Learned estimates of DFT results for real and hypothetical materials (not first-principles results):

- Sr2PdGa2 (space group C2/m), (010) surface: ML-r2SCAN E_surf 0.78 J/m²
- Y3Sn (space group Pnma), (112) surface: ML-r2SCAN E_surf 1.07 J/m²